Compound  Symmetry  System  Method  Remark  Result
film of crystalline ZrTi on amorphous HfO2, with 4.5 interfacial O atoms per nm²  -  -  ML-r2SCAN  a learned potential made the glass; this method failed a lab check  gate electrode EWF 3.6 eV
a-SiO2/a-HfO2 interface with Pm–Tm oxide interlayer (cation ratio 75:25)  -  -  ML-r2SCAN  a learned potential made the glass; this method failed a lab check; the HfO2 is largely crystalline  ΔV_th -0.48 V
In1 O4 Ta1  Cmcm  (112) surface plane, from the bulk band edges  ML-HSE06  -  VBM depth below vacuum 8.7 eV
68SiO2·32SrO glass  -  -  ML-r²SCAN with HSE06's shift  a learned potential made the glass; this method failed a lab check  predicted E_Tauc 6.3 eV